Rough figures, taken from calculations and perturbed at random

approximate HSE06 run on monoclinic HfO2, complex of La replacing a Hf atom and Lu at a Hf site (remark: the host may rearrange around La_Hf–Lu_Hf(0)) finished: binding energy (positive if they attract) (La_Hf(0) + Lu_Hf(0) → La_Hf–Lu_Hf(0)) = 0.7 eV
approximate HSE06 run on corundum (Al2O3), Mg_Al-Si_Al pair finished: binding energy of the complex formed via Mg_Al(-1) + Si_Al(-1) → Mg_Al–Si_Al(-2) = -0.05 eV
approximate HSE06 run on cubic CdTe, substitutional Cl on the Te site in the first coordination shell of P occupying one Te site finished: binding energy of the neutral pair = 1.81 eV
approximate HSE06 run on cubic Sc2O3 (Ia-3), Al_Sc-N_O pair finished: neutral-state association energy = -0.01 eV